Surrogate-model predictions for materials that may not exist (not first-principles results)

## Y2In2PbO3 in P2/m
ML-r²SCAN+rVV10 results
tensile modulus: 74 GPa

## MgRe in No. 65
ML-r2SCAN results
tensile modulus: 167 GPa